Machine-learning estimates for materials that may not exist (not calculations).

Q: What does ML-r2SCAN meta-GGA give for the Ta₃Au–HfO₂ interface, with 7 interfacial O atoms per nm² (remark: a learned potential made the glass)?
A: The unrelaxed work of separation is 3.1 J/m².

Q: What does ML-r²SCAN+rVV10 with HSE06 band edges give for RuAl(110) on BeAl2O4(101) (olivine structure)?
A: The electron barrier is 4.5 eV.

Q: What does ML-r2SCAN meta-GGA give for V_O⁰ in Ag₃HSeO₃ [R3c, rhombohedral] (oxygen-rich environment)?
A: The formation energy is 1.8 eV.

Task: estimate the ML-r²SCAN+rVV10 result for the (0001) surface of Nd2SnI2 [R-3m] (remark: 4f levels left out).
Answer: ionization energy 4.5 eV

Q: What does ML-r2SCAN meta-GGA give for the barium gold gallium sulfide BaAu₃GaS₄ [Pc, monoclinic] (T = 300 K)?
A: The isotopically pure lattice thermal conductivity is 0.6 W/(m K).

Q: What does ML-r2SCAN meta-GGA give for the (201) surface of Ta3Ru8Al5 [P4/mmm]?
A: The surface energy is 3.0 J/m2.

Q: What does ML-r²SCAN+rVV10 give for LiH(100) (Fm3̄m) deposited on W(111) (Im3̄m), lattice match 2 (remark: this method failed a lab check)?
A: The work of separation is 2.0 J/m².

Task: estimate the ML-r2SCAN meta-GGA result for V_Pd⁰ in Pd₂GeO₆ [C2/m, monoclinic] (palladium-rich environment).
Answer: formation energy 6.2 eV

Task: estimate the ML-r²SCAN+U result for the lithium magnesium fluoride Li₃Mg₂F₇ [Cmc2₁, orthorhombic].
Answer: mean electron effective mass 0.6 m_e

Q: What does ML-r²SCAN+rVV10 with HSE06 band edges give for Ta(110)/β-silicon nitride-structured Si₃N₄(101̄0)?
A: The electron barrier is 3.0 eV.

Task: estimate the ML-r²SCAN+rVV10 with HSE06 band edges result for Au(111)/GaN(101̄0).
Answer: electron barrier 1.6 eV

Task: estimate the ML-RPBE result for the (105) facet of rubidium bismuth sulfide Rb₂BiS₃ [Immm, orthorhombic].
Answer: surface energy 0.0 J/m2

Q: What does ML-HSE06 hybrid DFT give for the barium protactinium vanadium oxide Ba₃PaV₂O₉ [Cm, monoclinic]?
A: The electronic permittivity is 5.2.

Q: What does ML-r²SCAN+rVV10 give for Co(0001)/Al-terminated Ti₂AlC(0001) (remark: this method failed a lab check)?
A: The work of separation is 3.8 J/m².

Q: What does ML-r2SCAN meta-GGA give for the Zr-Ir-Ga compound Zr₃IrGa₅ [P6̄2m, hexagonal]?
A: The bulk modulus is 139 GPa.

Task: estimate the ML-r²SCAN+rVV10 result for MoO₂(101̄) (P2₁/c) deposited on IrAs₃(100) (Im3̄) (remark: this method failed a lab check).
Answer: work of separation 1.0 J/m²

Task: estimate the ML-r2SCAN meta-GGA result for the (10-1) surface of CuSr5O6 [C2/m].
Answer: ionization energy 3.4 eV

Task: estimate the ML-r2SCAN meta-GGA result for the (131) facet of Hf₃Cu₂AsPb [Cmcm, orthorhombic].
Answer: surface energy 1.4 J/m2

Task: estimate the ML-r2SCAN meta-GGA result for the (100) facet of hafnium manganese vanadium carbide Hf₂MnVC₂ [Pmmn, orthorhombic].
Answer: adsorption energy of F by r2SCAN -2.7 eV

Q: What does ML-r2SCAN meta-GGA give for ScGe₃N₅ [P6₃/mmc, hexagonal]?
A: The formation energy is -0.4 eV/atom.

Q: What does ML-HSE06, on the structure from r²SCAN+U give for Gd2GaNi3Mo2O12 [P21/c]?
A: The electronic permittivity is 5.4.

Q: What does ML-r2SCAN meta-GGA give for V_S⁰ in barium lanthanum silver sulfide BaLaAgS₃ [Pnma, orthorhombic] (sulfur-rich environment)?
A: The formation energy is 3.1 eV.

Task: estimate the ML-r2SCAN meta-GGA result for melt-quenched amorphous Mg₂₃.₅Ti₁₁.₅Si₆.₂O₅₈.₈ (remark: a learned potential made the glass).
Answer: formation energy -3.0 eV/atom

Task: estimate the ML-HSE06 hybrid DFT result for O_P in BaSi₂P₂ [P4₂mc, tetragonal] (remark: further charges may be stable).
Answer: transition level above valence band (0/-1) 1.3 eV

Task: estimate the ML-r²SCAN+rVV10 with HSE06 band edges result for Rh(001) on TeO2(101) (paratellurite structure).
Answer: electron barrier 2.0 eV

Task: estimate the ML-r2SCAN meta-GGA result for PdCu₃ on CdTe(001).
Answer: interface energy 0.8 J/m²

Q: What does ML-r2SCAN meta-GGA give for melt-quenched amorphous Te₂₄.₇Zn₁₁Ta₁.₁O₆₃.₂ (remark: a learned potential made the glass)?
A: The static dielectric constant is 18.

Task: estimate the ML-r²SCAN+rVV10 with HSE06 band edges result for W₂B(101) (I4/mcm) deposited on InGaSb₂(001) (P4̄m2) [zincblende (100)] (remark: this method failed a lab check).
Answer: electron barrier 0.1 eV

Task: estimate the ML-r2SCAN meta-GGA result for the (012) facet of zinc titanium tin nitride Zn₂TiSnN₄ [Pmn2₁, orthorhombic].
Answer: ionization energy 5.3 eV

Q: What does ML-r2SCAN meta-GGA give for ThZr₅C₃N₃ [P2₁/m, monoclinic]?
A: The predicted band gap is 0.0 eV.

Task: estimate the ML-r2SCAN meta-GGA result for the lithium tin oxide Li₆Sn₂O₇ [C2/c, monoclinic] (remark: without LO-TO splitting).
Answer: highest zone-center phonon frequency 711 cm-1

Q: What does ML-r2SCAN meta-GGA give for the (100) surface of Cs2AuIn6 [I4/mmm]?
A: The surface energy is 0.3 J/m2.